Output of a DFT surrogate (not calculations)

Q: What does ML-RPBE give for an As₅N₄(1 1 0) slab (No. 92)?
A: The DFT-RPBE OH adsorption energy is 0.34 eV.

Q: What does ML-r2SCAN+rVV10 give for an AgZn₃ScSe₅(0 1 0) slab (No. 31)?
A: The ionization energy is 6.04 eV.

Task: estimate the ML-r2SCAN+rVV10 result for Ta₃In₂Te₃S₃ (No. 8).
Answer: predicted E_gap 0.00 eV

Q: What does ML-r2SCAN+U give for CuGaO(AsO₄) (No. 62) (at a temperature of 300 K)?
A: The lattice thermal conductivity κ_pure of isotopically pure material is 4.2 W/mK.

Task: estimate the ML-r2SCAN+rVV10 result for (TiO₂)₀.₅₇₆(Nb₂O₅)₀.₁₇₆(SiO₂)₀.₂₄₇ glass (remark: a learned potential made the glass).
Answer: ΔEf -3.06 eV atom⁻¹

Q: What does ML-r2SCAN+rVV10 with HSE06 band edges give for a TlInSe₂(211)/NaMgAs(001) stack?
A: The valence-band offset (film minus the substrate) is -0.28 eV.

Task: estimate the ML-r2SCAN+rVV10 result for C₁₈H₂₀Cl₆O₆ (No. 2).
Answer: electron effective mass 6.8 m₀

Task: estimate the ML-r2SCAN result for HgBeSi₂N₄ (No. 82).
Answer: predicted E_gap 2.42 eV

Task: estimate the ML-r2SCAN with HSE06 band edges result for an interstitial H atom (Hᵢ) in CaTi₂O₅ (No. 55) (remark: further charges may be stable).
Answer: (0/1+) donor level above the valence band 3.73 eV

Task: estimate the ML-r2SCAN result for the TiFe₂/InAlP₂(001) contact.
Answer: interfacial energy 1.14 J/m²

Task: estimate the ML-r2SCAN, averaged at 300 K, over all directions result for Ra₂SnMnO₆ (No. 167).
Answer: direction-averaged hole mass 3.4 m₀

Task: estimate the ML-r2SCAN, quasi-harmonic to first order result for SrPdO₃ (No. 61).
Answer: αV/3 at 300 K (r2SCAN) 9.2 ppm/°C

Task: estimate the ML-HSE06 with spin–orbit coupling result for the AlₓGa₁₋ₓN (x = 0.5)–CdₓZn₁₋ₓO (x = 0.25) heterointerface on Mg₀.₁₂₅Zn₀.₈₇₅O(101̄0) (remark: this method failed a lab check).
Answer: valence-band offset (first layer minus the second layer) -0.34 eV

Q: What does ML-HSE06 with spin–orbit coupling give for the AlAs₁₋ₓPₓ (x = 0.25)–GaAs₁₋ₓPₓ (x = 0.375) heterointerface on InP(110) (remark: this method failed a lab check)?
A: The valence-band offset (first layer minus the second layer) is -0.51 eV.

Task: estimate the ML-r2SCAN result for amorphous Ni59P33Fe8 (remark: a learned potential made the glass; the modulus is about 15% above a fully relaxed glass's).
Answer: Young's modulus (Y) 125 GPa

Task: estimate the ML-r2SCAN result for RbLaPtO₃ (No. 12).
Answer: electron effective mass 0.50 m₀